Estimated by a model fitted to DFT

Calculations on CoAl(110) bonded to ZnAl$_2$O$_4$(001) with estimated r2SCAN+rVV10 (remark: this method failed a lab check: a work of adhesion's change between two substrates) yield a work of separation of 1.28 J/m².

With estimated r2SCAN+rVV10, we obtain for monoclinic CuNbO$_3$(021) with a body-centered cubic V(100) overlayer (remark: this method failed a lab check: work of separation) a work of separation of 3.01 J/m².

Calculations on cubic Li$_2$Se(110) with a tetragonal ZnSnAs$_2$(110) overlayer with estimated r2SCAN+rVV10 yield a work of separation of 1 J/m².

Calculations on rhombohedral RbSmS$_2$(10-14) with a tetragonal SmSF(001) overlayer with estimated r2SCAN+rVV10 yield a work of separation of 0.48 J/m².

Calculations on tetragonal Li$_2$CN$_2$(101) with an α-V$_3$S(101) overlayer with estimated r2SCAN+rVV10 (remark: this method failed a lab check: work of separation) yield a work of separation of 0.98 J/m².

With estimated r2SCAN+rVV10, we obtain for tetragonal SrTiN$_2$(001) with a rhombohedral MgPdF$_6$(01-12) overlayer a work of separation of 2.1 J/m².

With estimated r2SCAN+rVV10, we obtain for orthorhombic Mo$_2$C(010) with a B2 LiTl(110) overlayer a work of separation of 2.4 J/m².

Calculations on cubic FeSi(100) with an orthorhombic MgB$_4$(101) overlayer with estimated r2SCAN+rVV10 yield a work of separation of 3.13 J/m².

With estimated r2SCAN+rVV10, we obtain for rhombohedral CuAlO$_2$(11-20) with an orthorhombic InGaN$_2$(010) [wurtzite (10-10)] overlayer a work of separation of 1.42 J/m².

Calculations on P63/mmc Ti(10-10) on F-43m BeS(110) with estimated r2SCAN+rVV10 (remark: this method failed a lab check: work of separation) yield a work of separation of 2.05 J/m².

Calculations on Pm-3m FeNi3(111) on R-3c AlF3(10-11) with estimated r2SCAN+rVV10 (remark: this method failed a lab check: work of separation) yield a work of separation of 0.96 J/m².

Calculations on Mg(0001) bonded to LaPO$_4$(010) with estimated r2SCAN+rVV10 (remark: this method failed a lab check: a work of adhesion's change between two substrates) yield a work of separation of 0.52 J/m².

With estimated r2SCAN+rVV10, we obtain for cubic CdF$_2$(111) with an orthorhombic CrB(111) overlayer (remark: this method failed a lab check: work of separation) a work of separation of 0.91 J/m².

Calculations on tetragonal SnF$_4$(001) with a hexagonal NiSb(10-11) overlayer with estimated r2SCAN+rVV10 (remark: this method failed a lab check: work of separation) yield a work of separation of 0.59 J/m².

With estimated r2SCAN+rVV10, we obtain for cubic ZrRh$_3$(111) with a tetragonal PdHg(110) overlayer a work of separation of 2.99 J/m².

Calculations on cubic Ir(100) with a cubic FeCo(110) overlayer with estimated r2SCAN+rVV10 yield a work of separation of 5.41 J/m².

Calculations on orthorhombic BeSiN$_2$(010) with a hexagonal LiPd(10-11) overlayer with estimated r2SCAN+rVV10 (remark: this method failed a lab check: work of separation) yield a work of separation of 1.98 J/m².

Calculations on tetragonal TaAs(101) with an AlB2-type YbSi$_2$(11-20) overlayer with estimated r2SCAN+rVV10 yield a work of separation of 2.26 J/m².

With estimated r2SCAN+rVV10, we obtain for TaN(11-20) (P-6m2) with a hexagonal close-packed Lu(10-10) overlayer a work of separation of 3.79 J/m².

With estimated r2SCAN+rVV10, we obtain for orthorhombic NiGe(001) with a tetragonal Ta$_5$Si$_3$(101) overlayer a work of separation of 3.63 J/m².

With estimated r2SCAN+rVV10, we obtain for TaN(11-20) (P-62m) with an orthorhombic Y$_3$Ge$_5$(001) overlayer a work of separation of 1.7 J/m².

With estimated r2SCAN+rVV10, we obtain for Immm Nb3B4(001) on I222 Ag2BaSnS4(001) (remark: this method failed a lab check: work of separation) a work of separation of 2.46 J/m².

With estimated r2SCAN+rVV10, we obtain for hexagonal Ta$_4$AlC$_3$(0001) with a cubic LaPb$_3$(100) overlayer a work of separation of 2.6 J/m².

With estimated r2SCAN+rVV10, we obtain for C2/m TaSb2(10-1) on R-3m Ti5Al2C3(0001) a work of separation of 2.77 J/m².